Calculated results with some random noise added

{"compound": "monoclinic HfO2", "system": "O vacancy", "method": "approximate HSE06", "-1/-2 level relative to the VBM [eV]": 5.3}
{"compound": "wurtzite GaN", "space_group": "P63mc", "system": "complex of a Ge atom occupying a Ga site and an extra, interstitial F atom", "method": "approximate HSE06", "+2/0 level, VBM-referenced [eV]": 0.36}
{"compound": "α-quartz SiO2", "space_group": "P3221", "system": "complex of S at an O site and a K atom at an interstitial site", "method": "approximate HSE06", "remark": "S_O–K_i(+2) is lower with its parts further apart; S_O–K_i(+1) is lower with its parts further apart", "ε(+2/+1) above the valence band maximum [eV]": 0.64}